{"formula": "a-Ga₀.₇Zr₀.₃O₁.₆₅ deposited on In₂AsP", "xc": "ML-r2SCAN with hybrid band edges", "remark": "a learned potential made the glass; this method failed a lab check", "conduction band discontinuity ΔE_c (positive if higher in Ga₀.₇Zr₀.₃O₁.₆₅) [eV]": 1.62}
{"formula": "a-Ga₀.₈Y₀.₂O₁.₅ deposited on GaN", "xc": "ML-r2SCAN with hybrid band edges", "remark": "a learned potential made the glass; this method failed a lab check", "conduction band discontinuity ΔE_c (positive if higher in Ga₀.₈Y₀.₂O₁.₅) [eV]": 0.61}
{"formula": "a-Dy₀.₇Hf₀.₃O₁.₆₅ deposited on InSb", "xc": "ML-r2SCAN with hybrid band edges", "remark": "a learned potential made the glass; this method failed a lab check; 4f levels left out", "conduction band discontinuity ΔE_c (positive if higher in Dy₀.₇Hf₀.₃O₁.₆₅) [eV]": 3.12}
{"formula": "a-Sc₀.₆Y₀.₄O₁.₅ deposited on monolayer WS₂", "xc": "ML-r2SCAN with hybrid band edges", "remark": "a learned potential made the glass; this method failed a lab check", "conduction band discontinuity ΔE_c (positive if higher in Sc₀.₆Y₀.₄O₁.₅) [eV]": 2.88}
{"formula": "a-Al₀.₆Si₀.₄N₁.₁₃ deposited on In₂AsP", "xc": "ML-r2SCAN with hybrid band edges", "remark": "a learned potential made the glass; this method failed a lab check", "conduction band discontinuity ΔE_c (positive if higher in Al₀.₆Si₀.₄N₁.₁₃) [eV]": 2.42}
{"formula": "amorphous Si0.7Ga0.3O1.85 on Si3Ge", "xc": "ML-r2SCAN with hybrid band edges", "remark": "a learned potential made the glass; this method failed a lab check", "conduction band discontinuity ΔE_c (positive if higher in Si₀.₇Ga₀.₃O₁.₈₅) [eV]": 2.00}
{"formula": "amorphous B0.9Al0.1O1.5 on GaN", "xc": "ML-r2SCAN with hybrid band edges", "remark": "a learned potential made the glass; this method failed a lab check", "conduction band discontinuity ΔE_c (positive if higher in B₀.₉Al₀.₁O₁.₅) [eV]": 4.66}
{"formula": "a-Hf₀.₆Ta₀.₄O₁.₆N₀.₄ deposited on 4H-SiC", "xc": "ML-r2SCAN with hybrid band edges", "remark": "a learned potential made the glass; this method failed a lab check", "conduction band discontinuity ΔE_c (positive if higher in Hf₀.₆Ta₀.₄O₁.₆N₀.₄) [eV]": 0.03}
{"formula": "a-Al₀.₉Y₀.₁O₀.₉₁N₀.₃₉ deposited on GaN", "xc": "ML-r2SCAN with hybrid band edges", "remark": "a learned potential made the glass; this method failed a lab check", "conduction band discontinuity ΔE_c (positive if higher in Al₀.₉Y₀.₁O₀.₉₁N₀.₃₉) [eV]": 1.84}
{"formula": "a-Tb₀.₈Si₀.₂O₁.₆ deposited on GaN", "xc": "ML-r2SCAN with hybrid band edges", "remark": "a learned potential made the glass; this method failed a lab check; 4f levels left out", "conduction band discontinuity ΔE_c (positive if higher in Tb₀.₈Si₀.₂O₁.₆) [eV]": 1.95}
{"formula": "a-Si₀.₆Ca₀.₄O₁.₆ deposited on 4H-SiC", "xc": "ML-r2SCAN with hybrid band edges", "remark": "a learned potential made the glass; this method failed a lab check", "conduction band discontinuity ΔE_c (positive if higher in Si₀.₆Ca₀.₄O₁.₆) [eV]": 1.94}
{"formula": "a-Ti₀.₇Zr₀.₃O₂ deposited on Ge", "xc": "ML-r2SCAN with hybrid band edges", "remark": "a learned potential made the glass; this method failed a lab check", "conduction band discontinuity ΔE_c (positive if higher in Ti₀.₇Zr₀.₃O₂) [eV]": 1.29}
{"formula": "a-BYO₃ deposited on GaN", "xc": "ML-r2SCAN with hybrid band edges", "remark": "a learned potential made the glass; this method failed a lab check", "conduction band discontinuity ΔE_c (positive if higher in BYO₃) [eV]": 2.71}
{"formula": "amorphous Ge2Tm2O7 on 4H-SiC", "xc": "ML-r2SCAN with hybrid band edges", "remark": "a learned potential made the glass; this method failed a lab check; 4f levels left out", "conduction band discontinuity ΔE_c (positive if higher in Ge₂Tm₂O₇) [eV]": 0.19}
{"formula": "a-Mg₀.₉Hf₀.₁O₁.₁ deposited on 4H-SiC", "xc": "ML-r2SCAN with hybrid band edges", "remark": "a learned potential made the glass; this method failed a lab check", "conduction band discontinuity ΔE_c (positive if higher in Mg₀.₉Hf₀.₁O₁.₁) [eV]": -0.03}
{"formula": "a-Ca₀.₉Y₀.₁O₁.₀₅ deposited on GaN", "xc": "ML-r2SCAN with hybrid band edges", "remark": "a learned potential made the glass; this method failed a lab check", "conduction band discontinuity ΔE_c (positive if higher in Ca₀.₉Y₀.₁O₁.₀₅) [eV]": 1.05}
{"formula": "a-Ge₀.₈Zr₀.₂O₂ deposited on SiGe₃", "xc": "ML-r2SCAN with hybrid band edges", "remark": "a learned potential made the glass; this method failed a lab check", "conduction band discontinuity ΔE_c (positive if higher in Ge₀.₈Zr₀.₂O₂) [eV]": 1.36}
{"formula": "amorphous Ti0.8Hf0.2O1.45N0.36 on GaN", "xc": "ML-r2SCAN with hybrid band edges", "remark": "a learned potential made the glass; this method failed a lab check", "conduction band discontinuity ΔE_c (positive if higher in Ti₀.₈Hf₀.₂O₁.₄₅N₀.₃₆) [eV]": 0.32}
{"formula": "a-Ga₀.₆Al₀.₄O₁.₅ deposited on 4H-SiC", "xc": "ML-r2SCAN with hybrid band edges", "remark": "a learned potential made the glass; this method failed a lab check", "conduction band discontinuity ΔE_c (positive if higher in Ga₀.₆Al₀.₄O₁.₅) [eV]": -0.46}
{"formula": "amorphous Zr0.8La0.2O1.9 on 4H-SiC", "xc": "ML-r2SCAN with hybrid band edges", "remark": "a learned potential made the glass; this method failed a lab check", "conduction band discontinuity ΔE_c (positive if higher in Zr₀.₈La₀.₂O₁.₉) [eV]": 0.32}
{"formula": "a-Lu₀.₆Sc₀.₄O₁.₅ deposited on 4H-SiC", "xc": "ML-r2SCAN with hybrid band edges", "remark": "a learned potential made the glass; this method failed a lab check", "conduction band discontinuity ΔE_c (positive if higher in Lu₀.₆Sc₀.₄O₁.₅) [eV]": 0.29}
{"formula": "amorphous Nb0.6Si0.4O2.3 on GaN", "xc": "ML-r2SCAN with hybrid band edges", "remark": "a learned potential made the glass; this method failed a lab check", "conduction band discontinuity ΔE_c (positive if higher in Nb₀.₆Si₀.₄O₂.₃) [eV]": 1.16}
{"formula": "amorphous Al0.7Sn0.3O1.2N0.3 on Si", "xc": "ML-r2SCAN with hybrid band edges", "remark": "a learned potential made the glass; this method failed a lab check", "conduction band discontinuity ΔE_c (positive if higher in Al₀.₇Sn₀.₃O₁.₂N₀.₃) [eV]": -0.07}
{"formula": "a-HfO₁.₇₁N₀.₁₉ deposited on GaP", "xc": "ML-r2SCAN with hybrid band edges", "remark": "a learned potential made the glass; this method failed a lab check", "conduction band discontinuity ΔE_c (positive if higher in Hf₁O₁.₇₁N₀.₁₉) [eV]": 1.29}
{"formula": "amorphous Ta1O2.14N0.24 on AlGaAs2", "xc": "ML-r2SCAN with hybrid band edges", "remark": "a learned potential made the glass; this method failed a lab check", "conduction band discontinuity ΔE_c (positive if higher in Ta₁O₂.₁₄N₀.₂₄) [eV]": 0.25}
{"formula": "a-SrO deposited on Si₃Ge", "xc": "ML-r2SCAN with hybrid band edges", "remark": "a learned potential made the glass; this method failed a lab check", "conduction band discontinuity ΔE_c (positive if higher in SrO) [eV]": 0.94}
{"formula": "a-Lu₂O₃ deposited on monolayer WS₂", "xc": "ML-r2SCAN with hybrid band edges", "remark": "a learned potential made the glass; this method failed a lab check", "conduction band discontinuity ΔE_c (positive if higher in Lu₂O₃) [eV]": 2.80}
{"formula": "a-Ca₂Sc₂O₅ deposited on Si", "xc": "ML-r2SCAN with hybrid band edges", "remark": "a learned potential made the glass; this method failed a lab check", "conduction band discontinuity ΔE_c (positive if higher in Ca₂Sc₂O₅) [eV]": 1.57}
{"formula": "a-La₀.₉Tm₀.₁O₁.₅ deposited on GaN", "xc": "ML-r2SCAN with hybrid band edges", "remark": "a learned potential made the glass; this method failed a lab check; 4f levels left out", "conduction band discontinuity ΔE_c (positive if higher in La₀.₉Tm₀.₁O₁.₅) [eV]": 1.66}
{"formula": "a-Si₀.₇Y₀.₃O₁.₈₅ deposited on Si", "xc": "ML-r2SCAN with hybrid band edges", "remark": "a learned potential made the glass; this method failed a lab check", "conduction band discontinuity ΔE_c (positive if higher in Si₀.₇Y₀.₃O₁.₈₅) [eV]": 2.38}
{"formula": "a-Hf₀.₅B₀.₅O₁.₂₇N₀.₃₂ deposited on 4H-SiC", "xc": "ML-r2SCAN with hybrid band edges", "remark": "a learned potential made the glass; this method failed a lab check", "conduction band discontinuity ΔE_c (positive if higher in Hf₀.₅B₀.₅O₁.₂₇N₀.₃₂) [eV]": 1.17}
{"formula": "a-Ta₀.₉In₀.₁O₂.₄ deposited on 4H-SiC", "xc": "ML-r2SCAN with hybrid band edges", "remark": "a learned potential made the glass; this method failed a lab check", "conduction band discontinuity ΔE_c (positive if higher in Ta₀.₉In₀.₁O₂.₄) [eV]": 0.28}